These calculated values have been blurred a little, so none is exact.

In the case of arsenic at the nitrogen position next to zinc at the gallium position in GaN (gallium nitride) (remark: As_N–Zn_Ga can rearrange into a lower defect), the binding energy (positive if they attract) (As_N(+1) + Zn_Ga(-1) → As_N–Zn_Ga(0)) from approximate HSE is about 1.47 eV.
At the approximate HSE level, the binding energy (positive if they attract) (between neutral defects) for a hydrogen interstitial next to a native oxygen interstitial in monoclinic InGaZnO4 (IGZO) (P2/m, alloy in an ordered configuration) is about 0.77 eV.
With approximate r²SCAN (VASP, relaxed), the segregation energy from the bulk for As for Si in plane 5 (site 1, with 4 Si as neighbours) at a contact of amorphous Mo0.33Si0.67 on Si, sample 1 is about -0.22 eV.
The binding energy (positive if they attract) (Si_Ge(0) + v_Ge(0) → Si_Ge–v_Ge(0)) obtained with approximate PBE0 for silicon at the germanium position next to a germanium monovacancy in argutite (germanium dioxide) (remark: the host may rearrange around Si_Ge–v_Ge(0); Si_Ge–v_Ge can rearrange into a lower defect; v_Ge(0) can rearrange into a lower defect; the host may rearrange around v_Ge(0); v_Ge can rearrange into a lower defect) is about 0.06 eV.
The approximate r²SCAN (VASP, relaxed) segregation energy from the bulk for As_Si in the film at the a-Ti0.50Si0.50/Si interface (sample 6, site 10, neighbors: 4 Ti, 4 Si) is about -0.49 eV.
For reference, the approximate HSE segregation energy (from the interior of In0.5Al0.5As) for interstitial F at the In0.5Al0.5As/In0.5Ga0.5As(001) interface (sheet concentration of 1.44×10¹⁴ atoms/cm²) is -0.06 eV.
For the segregation energy (from the interior of In0.25Ga0.75As) of Fe in place of Ga or In at the interface of In0.25Ga0.75As on GaAs(001) (1.56×10¹⁴ per cm²), approximate HSE yields about 0.08 eV.
The value we adopt for the approximate r²SCAN (Ansatz, on VASP's structure) shift of the electron barrier of B_Si at the a-Ti0.50Si0.50/Si contact (plane 5, site 1, 4 Si neighbours, sample 23) is about 0.9 eV.
For the InP0.9375As0.0625/In0.875Al0.125As0.125P0.875 interface (substrate: InP(001)), approximate HSE06 with spin–orbit coupling gives the electron barrier from the first layer into the second as 0.08 eV.
Turning to Mg3NF3(100) on a CaIn2P2(10-10) substrate, the approximate r²SCAN+rVV10 with HSE06 band edges conduction offset (film less substrate) amounts to about 0.29 eV.
Our approximate HSE estimate of the shift of the band offsets (GaAs less Ge) for S in place of Ge at the interface of GaAs on Ge(110) (1.46×10¹⁴ per cm²) (remark: another sort of site lies lower) is 0.43 eV.
For the upper bound on the migration barrier (in all three dimensions) of As migration by the interstitial mechanism in La2O3 (P-3m1, hexagonal, charge -1) (remark: The lowest form's or the saddle's largest moves, in the smaller cell and then in HSE06, add up to over 0.8 Å, so HSE06's value is less sure), approximate r²SCAN yields about 1.24 eV.
Note that the approximate r²SCAN migration barrier (in all three dimensions) for O_i migration in GaAs (gallium arsenide) (charge state 0) is about 1.8 eV.
Note that the approximate r²SCAN transition level above valence band (0/-2) for beryllium at the gallium position next to an antimony monovacancy in GaSb (gallium antimonide) (remark: the host may rearrange around Be_Ga–v_Sb(-2)) is 0.53 eV.
Using approximate HSE, we find that the transition level below conduction band (+1/0) for carbon at the oxygen position next to magnesium at the gallium position in monoclinic gallium oxide (remark: the host may rearrange around C_O–Mg_Ga(+1)) is about 0.7 eV.
At the approximate r²SCAN with HSE06 band edges level, the hole barrier for the PdSi/GaAs(110) contact (remark: this method failed a lab check: a barrier's change between two contacts on one III–V crystal; this method failed a lab check: a barrier's change between two nitrides or other such compounds on Si or Ge) is 0.5 eV.
